ML-r2SCAN+rVV10 gives YScTe$_6$ (space group Pmmn, no. 59) an estimated bandgap of 0.0 eV. ML-r2SCAN with HSE06 band edges gives interstitial Li in Li2MgSi (space group P-43m) (in the growth that favours it most) (remark: further charges may be stable) a ΔH$_f$ (E$_F$ = E$_{VBM}$ + E$_g$/2) of 1.5 eV. ML-DFT-r2SCAN gives non-crystalline Si$_{0.5}$Y$_{0.27}$Sc$_{0.23}$O$_{1.27}$N$_{0.32}$ (remark: a learned potential made the glass) an energy of formation (E$_{form}$) of -2.9 eV per atom. ML-r2SCAN+U gives La8Cd8InCo7O32 (space group P-1) an estimated bandgap of 1.5 eV. ML-r2SCAN+rVV10 predicts that the Nb$_3$I$_8$ bilayer (remark: this method failed a lab check) has an energy per unit area required to separate the layers of 0.25 J m⁻². an ML model of a dielectric-dependent hybrid+SOC predicts that β-Al1.25Ga0.75O3/β-Ga2O3 on β-Al0.5In0.25Ga1.25O3(−201) (remark: this method failed a lab check) has a band offset CBM(β-Ga$_2$O$_3$) − CBM(β-Al$_{1.25}$Ga$_{0.75}$O$_3$) of -1.0 eV. ML-DFT-r2SCAN gives CaLaZn (space group Pmm2) a plasma frequency ω$_p$ of 2.5 eV. ML-DFT-r2SCAN predicts that RbMgAlS3 (space group Cmcm) has an optical dielectric constant of 3.9. ML-r2SCAN+rVV10 predicts that C6H6N4S2 (space group C2) has a hole effective mass of 5 m₀. ML-r2SCAN+rVV10 with HSE06 band edges predicts that antisite Hg on the Te sublattice in Hg$_3$BeTe$_4$ (space group P$\bar{4}$3m, no. 215) (remark: further charges may be stable) has a trap level E$_t$ − E$_v$ (0/1+) of 0.5 eV. ML-r2SCAN+rVV10 with HSE06 band edges predicts that the tetragonal AlGaAs$_2$(112) [zincblende (110)]/hexagonal ZnS(10$\bar{1}$0) [4H polytype] heterointerface has a band offset VBM(AlGaAs$_2$) − VBM(ZnS) of 1.3 eV. ML-r2SCAN+rVV10 gives the (001) Ti$_3$Mo$_{13}$ surface (space group Amm2, no. 38) a surface energy per unit area of 3.3 J m⁻².